The numbers that follow are not calculations or measurements: all are machine-learned estimates of what the specified method would give. Some random noise has been added.

ML-DFT-r2SCAN predicts the segregation energy (negative when the best interface site is more stable than a site inside the semiconductor) for the Zr2Cu/Si(111) heterointerface hosting a single S atom replacing Si (remark: an idealized interface) to be about -2.5 eV.
The ML-DFT-HSE06 number for the binding energy (positive if they attract) (between neutral defects) of Y on Si's site next to interstitial Cr in zinc-blende SiGe (F-43m, an ordered alloy) is 1.98 eV.
Q: What is the ML-DFT-HSE06 incremental binding energy (separate cluster and interstitial minus the combined complex, all neutral) for an interstitial N atom added to a vacancy whose nearest neighbours include one Se in Si? A: 4.38 eV.
Within the ML-r²SCAN+rVV10 approximation, the film-substrate work of separation (including relaxation, with the impurity remaining on the surface where it is more stable) for Ti-ended Ti3SiC2(0001) (312 MAX type) covered first with 14.1 atoms/nm² of F and then with Rh(111) (remark: this method has passed no lab check, and failed one on pairs that react) takes the value 0.6 J m-2.
Note that the ML-r²SCAN+rVV10 relaxed interfacial work of separation for Cu3Au(111) on ZrO2(101) (tetragonal zirconia structure) with 4.4e14 O atoms per square centimetre between them (remark: this method failed a lab check: a work of adhesion's change between two substrates) is 1.0 J m-2.
The table lists the ML-r²SCAN+rVV10 interfacial work of separation (both surfaces relaxed, impurity retained by the one that binds it more strongly) for a layer of AgMg(110) on a substrate of MoB(112) (α-MoB type) with H impurities at 5.2e14 cm⁻² sandwiched between them (remark: this method has passed no lab check, and failed one on pairs that react) as about 2.33 J m-2.
Property: dopant segregation energy (positive if the dopant prefers the semiconductor interior to every interface site); system: Cl at an interstitial site at the interface of Ti5Si3 on SiGe(100) (remark: an idealized interface); ML-DFT-r2SCAN value: -3.2 eV.
This section concerns the In_Si-Te_N associate in β-Si₃N₄ (No. 176), whose E_bind (neutral pair from neutral constituents, positive if bound) in ML-DFT-HSE06 is 4.58 eV.
Estimated relaxed film-substrate work of separation for the Rh(001)/LaScO3(100) (orthorhombic perovskite type) interface with 12.0 S atoms per square nanometre (remark: this method failed a lab check: a work of adhesion's change between two substrates) (ML-r²SCAN+rVV10): about 0.5 J m-2.
For a system consisting of NiAl(110) on Al-ended Ti2AlC(0001) (211 MAX type) with 7.9 N atoms per square nanometre between them (remark: this method has passed no lab check, and failed one on pairs that react), the ML-r²SCAN+rVV10 relaxed separation work (lower of the values for leaving the impurity on the film or on the substrate) is 2.4 J m-2.
[ML-DFT-HSE06] The E_b (neutral defects, energy cost of separating the pair) for a W atom occupying a Zr lattice site paired with an Al atom occupying a Zr lattice site in baddeleyite (zirconium dioxide) is 1.7 eV.
When LaSi on Ge(100) with the C interstitial at the interface (remark: an idealized interface) is treated with ML-DFT-r2SCAN, the segregation energy (final minus initial energy as the dopant leaves the semiconductor interior for the best interface site) is -2.87 eV.
ML-r²SCAN+rVV10 | Ti(0001) on NbO(110) (niobium monoxide type) with H at a dose of 4.7e14 cm^-2 where the two meet (remark: this method has passed no lab check, and failed one on pairs that react) | relaxed work of separation (impurity left on the energetically preferred surface) | about 4.10 J m-2
In the ML-DFT-r2SCAN description of Cr on Ge(111) with substitutional Al on the Ge site at the interface (remark: an idealized interface), the segregation energy (final minus initial energy as the dopant leaves the semiconductor interior for the best interface site) is -0.69 eV.
Entry for the Be/Ge(110) interface with one Bi atom in place of a host Ge atom (remark: an idealized interface): ML-DFT-r2SCAN interfacial segregation energy (energy at the preferred interface site, taking the semiconductor interior as zero) = about -0.53 eV.
